Surrogate-model predictions

* Fm-3m Ag(110) on P-6m2 NbN(10-10): ML-r2SCAN+rVV10 work of separation 1.61 J/m²
* Cmc2$_{1}$ Ge$_{2}$ON$_{2}$(100) covered by R-3m LiRhO$_{2}$(10-14): ML-r2SCAN+rVV10 work of separation 1.7 J/m²
* P-3m1 Sc$_{2}$C(0001) covered by C2/m TaAs$_{2}$(10-1): ML-r2SCAN+rVV10 work of separation 2.92 J/m²
* Pm-3m TiRu(110) covered by Fd-3m LuIr$_{2}$(100): ML-r2SCAN+rVV10 work of separation 4.4 J/m²
* P-3m1 SnSe$_{2}$(0001) covered by Pm-3n Mo$_{3}$Ga(111): ML-r2SCAN+rVV10 (remark: this method failed a lab check: work of separation) work of separation 3.54 J/m²
* I-4 ZnIn$_{2}$Te$_{4}$(100) covered by Pnnm RuAs$_{2}$(101): ML-r2SCAN+rVV10 work of separation 0.96 J/m²
* P6$_{3}$mc BeO(10-10) covered by P6$_{3}$/mmc ZrNi$_{3}$(0001): ML-r2SCAN+rVV10 (remark: this method failed a lab check: work of separation) work of separation 1.92 J/m²
* F-43m BeSe(100) covered by I4/m Ti$_{5}$Te$_{4}$(110): ML-r2SCAN+rVV10 (remark: this method failed a lab check: work of separation) work of separation 0.57 J/m²
* P6$_{3}$/mmc Ti$_{2}$AlN(0001) covered by P6$_{3}$/mmc Hf$_{2}$S(0001): ML-r2SCAN+rVV10 work of separation 4.01 J/m²
* P-4m2 HgCdTe$_{2}$(112) [zincblende (110)] covered by Pm-3m LaZn(110): ML-r2SCAN+rVV10 (remark: this method failed a lab check: work of separation) work of separation 1.56 J/m²
* R3m NiS(11-20) on Cmce CoGe2(110): ML-r2SCAN+rVV10 work of separation 2.14 J/m²
* Fd-3m YNi$_{2}$(111) covered by Fm-3m CoSi$_{2}$(111): ML-r2SCAN+rVV10 work of separation 3.69 J/m²